Estimates, from a fitted model

The ML-estimated static dielectric constant characteristic of BiBV2H5NO9 is 9.
The ML-estimated static dielectric constant characteristic of Ge3Ir2O9 is 9.
The ML-estimated static dielectric constant characteristic of Zn0.89Y0.11O is 7.8.